To the reader: each result here is what a machine-learned model estimates the named functional would give, not a calculation or measurement. Some random noise has been added.

With the surrogate HSE06 functional, the neutral binding energy (referenced to the two isolated neutral defects, positive if pairing is favoured) for the nearest-neighbour configuration of substitutional N on the Ge site and substitutional In in germanium works out to 1.7 eV.
When the Os(0001)/W-ended tungsten carbide-type WC(0001) interface with Si impurities at 5.7e14 cm⁻² (remark: this method has passed no lab check, and failed one on pairs that react) is treated with surrogate r2SCAN+rVV10, the work of adhesion (energy per area to part the interface into relaxed surfaces, leaving the impurity where the energy is lower) is about 3.68 J/m2.
Surrogate HSE06 puts the complex binding energy (sum of the two neutral formation energies minus that of the neutral pair) for one N atom in an interstitial position adjacent to the Li-on-B substitution in cubic BN at 2.2 eV.
The surrogate HSE06 prediction for the attachment energy (one extra neutral interstitial joining a neutral cluster, positive if bound) of an interstitial Sc atom trapped by a monovacancy with one Al substituted in its first shell in silicon is 2.72 eV.
The pairing energy (isolated neutral defects minus neutral pair, positive if bound) obtained with surrogate HSE06 for the B_i defect and Ag on the Ti sublattice in adjacent positions in the SrTiO3 lattice is 5.58 eV.
Checked the surrogate r2SCAN+rVV10 separation energy per unit area (after relaxation, impurity kept on the side that minimizes the energy) for the Ru(0001)/Ti-ended tetragonal perovskite-type PbTiO3(100) stack with an amount of S equivalent to 0.20 ML between the layers (remark: this method failed a lab check: a work of adhesion's change between two substrates) and got about 0.6 J/m2.
As for one N atom in place of a host Ge atom where PdIn meets Ge(001) (remark: an idealized interface), the best-site segregation energy (interface minus semiconductor interior) with surrogate r2SCAN comes out at -1.7 eV.
